Estimates, from a fitted model

# ML-estimated lattice parameter a [angstroms]; ML-estimated thermal conductivity [W/(cm K)]; ML-estimated Debye temperature [kelvin]
Ta₅Mo₂ intermetallic (#166): 3.80 0.443 290
terbium iron gallium germanide (Tb₄FeGa₃.₆Ge₈.₄) (#229): 7.0 0.116 300
CsGaCoF6 (Fd-3m): 9.6 0.0161 310
lanthanum iron chromium carbide (La₂Fe₁₆CrC₀.₇₁) (#166): 8.6 0.063 350
LuCCd (#189): 5.27 0.104 290
copper zirconium hafnium selenide (Cu₀.₀₅Zr₀.₀₄Hf₀.₉₆Se₂) (#164): 3.73 0.0364 190
ErAl₂₀Ta₂ intermetallic (#227): 13.7 0.159 420
rubidium sulfide (RbS₂) (#122): 9.6 0.0094 170
beryllium zinc tin arsenide (BeZnSn₂As₄) (#82): 5.68 0.0456 310
LiNi₀.₀₄₅Fe₀.₂₀₅Al₀.₂₅Co₀.₅O₂ (#166): 3.27 0.0466 640
Ag₃Cs₂₁Te₁₂O₁₆ (#167): 11.1 0.00449 130
ytterbium titanium sulfide (YbTi₆S₈) (#148): 8.3 0.0215 420
manganese niobium sulfide (MnNb₂S₆) (#136): 4.51 0.0378 290
cobalt ruthenium silicide (Co₀.₅₅Ru₀.₄₅Si) (#198): 5.03 0.062 550
Pr2Al5F21 (P41212): 6.9 0.0309 480
Gd₄MnCd intermetallic (#216): 11.2 0.0186 190
Mg₃Sb₄O₆F₆ (#217): 8.7 0.0210 360
calcium cobalt nickel arsenide (CaCo₀.₃₁Ni₁.₆₉As₂) (#139): 4.09 0.184 290
FeBe₂O₃F (#167): 6.7 0.081 670
NaNbS₆W (#227): 9.2 0.0177 200
nickel arsenide (Ni₃As₂) (#166): 4.55 0.183 320
Ta₅Sn₃ intermetallic (#193): 7.6 0.061 240
Ni0.19Fe2.1038Mn0.7013O4 (Fd-3m): 8.5 0.067 510
NaSrBiS3F (P4/nmm): 4.83 0.0083 230
SmAg3Br6 (R-3): 9.5 0.00277 120
potassium zinc magnesium fluoride (KZn₂Mg₂F₉) (#166): 6.29 0.0253 420
Li6BiP (Fm-3m): 6.28 0.0213 360
Cu₃BaH₆Cl₂O₆ (#164): 6.3 0.0209 310
Li2CrCuF7 (P3121): 6.20 0.0199 430
europium sodium selenide (EuNaSe₂) (#166): 4.21 0.0189 210
SrCo1.14Ni0.86As2 (I4/mmm): 4.02 0.135 250
Ag2IrF6 (P-3m1): 5.43 0.0123 180